Approximate values from a learned model (not simulated directly).

(001) CrVSrBaO6 surface (No. 11) by ML-RPBE -> adsorption energy of H by RPBE -0.48 eV
AlGa7Sb8 (No. 216), (Al_Ga + Ga_Al) defect complex, charge: 0 by ML-r2SCAN+rVV10 -> energy to exchange two nearby atoms -0.04 eV